| formula | space group | theory | incompressibility [GPa] |
|---|---|---|---|
| B5 H1 O10 Sr2 | No. 99 | ML-DFT-r2SCAN | 103 |